Properties predicted by machine learning for real and hypothetical materials (not simulated directly):

Q: What does ML-r2SCAN give for MgPtSi (magnesium platinum silicide) (P-62m)?
A: The elastic stiffness C13 is 107 GPa.

Task: estimate the ML-r2SCAN result for intermetallic Ba3Ca3Mg3In2 (I4/mmm).
Answer: elastic stiffness C13 13 GPa